Surrogate-model predictions

According to estimated HSE, Lu on C's site next to interstitial vanadium (V, which isn't a vacancy) in C in Fd-3m (remark: shallow levels aren't counted) has a (2+/1+) defect level below the bottom of the conduction band of 4.27 eV.
At the ML-estimated HSE06 level, La occupying one Al site next to a single Al interstitial in wurtzite AlN (remark: shallow levels aren't counted) shows a distance of the 0/-1 level below the conduction band of 0.58 eV.
According to estimated HSE06, a K atom at an interstitial site beside C replacing an Y atom in bixbyite Y2O3 (remark: shallow levels aren't counted) has a transition level below conduction band (0/-2) of 1.37 eV.